A fitted model's guesses for known or invented materials.

When the (001) surface of Cu2HgYTe4 (I-42m) is calculated with ML-RPBE, the CO adsorption energy (RPBE) is -0.27 eV.
When the (101̄0) surface of ordered Mg₅In₁.₅Ga₁.₅ (P6̄2m, no. 189) is calculated with ML-RPBE, the ΔE_H (RPBE) is -0.13 eV.
When the (1 1 0) surface of V₅Al₄ (I4/mmm, no. 139) is calculated with ML-r²SCAN, the DFT-r2SCAN adsorption energy of atomic chlorine is -2.22 eV.
When the (2 1 0) surface of calcium oxide (CaO) (Fm3̄m, no. 225) is calculated with an ML model of the study of adsorption in HSE06 (starting from r2SCAN's structures), the HSE06 adsorption energy of F is 0.43 eV.
When the (001) surface of Nb4Pd3Au2 (I4/mmm) is calculated with an ML model of the study of adsorption in HSE06+D4 (starting from r2SCAN's structures), the S* adsorption energy ΔE_ads (hybrid DFT, HSE06+D4) is -0.97 eV.
When the (118) surface of NbWRhIr (I-4m2) is calculated with ML-r²SCAN, the E_ads of NH₃ (r2SCAN) is -1.19 eV.
We ran ML-RPBE on the (1 0 2) surface of Ac₂MgHfSe₆ (P2₁/c, no. 14) and found that its ΔE_O (RPBE) is 0.50 eV.
We ran ML-RPBE on the (011) surface of MgZnSiO4 (Imma) and found that its ΔE_H (RPBE) is 0.48 eV.